Machine-learning estimates, not calculations

| crystal | theory | remark | separation work [J/m²] |
|---|---|---|---|
| F-43m BeSe(100)/Fm-3m TbN(100) stack | surrogate r2SCAN+rVV10 | - | 1.86 |
| Fm-3m YP(100)/Fm-3m CaF2(111) stack | surrogate r2SCAN+rVV10 | this method failed a lab check: work of separation | 0.52 |